Estimates for ideal, clean interfaces

Calculations on I4/mcm Hf2Si(001) on P21/c TaON(11-1) with ML-r2SCAN+rVV10 (remark: this method failed a lab check: work of separation) yield a work of separation (WoS) of 3.43 J/m2.
Calculations on Pm-3m TbMg(100) on I4/mcm Fe2B(101) with ML-r2SCAN+rVV10 yield a work of separation (WoS) of 3.09 J/m2.
Calculations on Sb₂TeSe₂(0001) covered by ZrTe₅(010) with ML-r2SCAN+rVV10 (remark: this method failed a lab check: work of separation) yield a work of separation (WoS) of 0.23 J/m2.
With ML-r2SCAN+rVV10, we obtain for Pm-3m YbHg(100) on R-3m PtCoO2(01-12) a work of separation (WoS) of 3.04 J/m2.
With ML-r2SCAN+rVV10, we obtain for tetragonal BaTiO₃(100) covered by Ag(110) (remark: this method failed a lab check: work of separation) a work of separation (WoS) of 1.15 J/m2.
With ML-r2SCAN+rVV10, we obtain for CaNb₂O₄(100) covered by SrMg(100) (remark: this method failed a lab check: work of separation) a work of separation (WoS) of 1.2 J/m2.
Calculations on YB₆(110) covered by ThGe(100) with ML-r2SCAN+rVV10 yield a work of separation (WoS) of 2.24 J/m2.
Calculations on ZrTe₃(001) covered by MoN(112̄0) with ML-r2SCAN+rVV10 yield a work of separation (WoS) of 1.43 J/m2.
With ML-r2SCAN+rVV10, we obtain for P4/mmm FePt(001) on R3m MoS2(0001) (remark: this method failed a lab check: work of separation) a work of separation (WoS) of 1.8 J/m2.
Calculations on Ni₃S₂(011̄2) covered by TiGa₃(112) with ML-r2SCAN+rVV10 yield a work of separation (WoS) of 2.57 J/m2.
Calculations on Bi(011̄2) covered by Pd₃B(001) with ML-r2SCAN+rVV10 yield a work of separation (WoS) of 1.82 J/m2.
With ML-r2SCAN+rVV10, we obtain for Pd₄Se(001) covered by Ti₂O₃(011̄2) a work of separation (WoS) of 2.54 J/m2.